Calculated results with some random noise added

approximate HSE06 hybrid DFT predicts that the lithium–zirconium complex (Li_{i}–Zr_{Hf}) in monoclinic HfO2 (P2_1/c) (remark: some electrons of Zr_Hf–Li_i(0) may be the host's own; some electrons of Zr_Hf–Li_i(-1) may be the host's own) has an acceptor ionization energy (0/1-) of 5.29 eV.